Values estimated by a neural network for possibly hypothetical materials (not calculations)

When Mg14Al26In3Pd4 (space group P-3m1) is calculated with ML-r2SCAN, the second-order elastic constant C12 is 48 GPa. When Pm-3m Pd3Sn(100) on P63/mmc Cr2AlC(0001) is calculated with ML-r2SCAN+rVV10, the contact potential difference is 0.28 eV.